Properties predicted by machine learning for known or invented materials (not simulated directly).

ML-r²SCAN+U run on Na2Mn(ClO4)F3 (Pbcn) finished: mean-field transition temperature TMF = 9 K